1. Ca2Ru4Ge3P [P4mm]: ML-DFT-r2SCAN 66 component of the elastic stiffness tensor in Voigt notation 91.3 GPa
2. CsRbAgBi [P21/m]: ML-r2SCAN+rVV10 66 component of the elastic stiffness tensor in Voigt notation 6.3 GPa